Predictions of a model fitted to DFT for real and hypothetical materials (not simulated directly):

* HgF2 (space group Fm-3m, #225): ML-DFT (r2SCAN) Poisson's ratio σ 0.405
* Rh7Bi4As4 (space group C2/m): ML-DFT (r2SCAN) Poisson's ratio σ 0.342
* La9YSn2Te2Rh3 (space group Cm, #8): ML-DFT (r2SCAN) Poisson's ratio σ 0.312
* Bi2V3(PO4)6 (space group P1, #1): ML-r2SCAN+U Poisson's ratio σ 0.245
* PrCu2Sn2 (space group I4/mmm, #139): ML-DFT (r2SCAN) Poisson's ratio σ 0.302
* ZnTiO3 (space group Pm-3m, #221): ML-DFT (r2SCAN) Poisson's ratio σ 0.301
* LaRhZn2Ga (space group Imm2, #44): ML-DFT (r2SCAN) Poisson's ratio σ 0.383
* Tm3Au4Mn4 (space group Immm, #71): ML-DFT (r2SCAN) Poisson's ratio σ 0.325
* Ca2IrNi3Sn4 (space group P-4m2, #115): ML-DFT (r2SCAN) Poisson's ratio σ 0.345
* AlFe9Co3Ge6 (space group R3): ML-DFT (r2SCAN) Poisson's ratio σ 0.322
* Ba2MnAl6O12 (space group R-3c): ML-r2SCAN+U Poisson's ratio σ 0.302
* Al2Mg3 (space group P63/mmc, #194): ML-DFT (r2SCAN) Poisson's ratio σ 0.288